Estimates from a network trained on simulations for materials that may not exist

With ML-r²SCAN, we obtain for AlCdMn3N13Sc2 (Pmma) an energy of formation of -0.43 eV/atom. Calculations on a-Si0.61B0.32Zr0.07O1.293N0.365 with ML-r²SCAN (remark: a learned potential made the glass) yield a static dielectric constant of 5.09. Calculations on RbAl2(SO4)2F·4H2O (Pba2) with ML-r2SCAN+rVV10 (remark: without LO-TO splitting) yield a top optical phonon of 3670 cm-1. Calculations on a neutral Y vacancy in Y4RhTeSe2 (P2/m) (Y-rich) with ML-r2SCAN+rVV10 yield a defect formation energy of 2.32 eV. Calculations on amorphous 87.3SnO2–10.5In2O3–2.2SiO2 (mol%) with ML-r2SCAN+rVV10 (remark: a learned potential made the glass) yield a formation energy of -1.77 eV/atom. Calculations on RbMn(SO4)2 (C2/m) with ML-r2SCAN+U yield a shear modulus of 19.0 GPa. With ML-r²SCAN, we obtain for IrBa3Si8 (P2/m) a phonon-limited resistivity at 300 K of 76 μΩ cm. Calculations on the Si0.5Ge0.5/Si0.625Ge0.375 heterojunction, (001) orientation, at the in-plane lattice constant of Al0.9375Ga0.0625As with ML-HSE06+SOC (remark: this method failed a lab check) yield an electron barrier from the first layer into the second of -0.11 eV.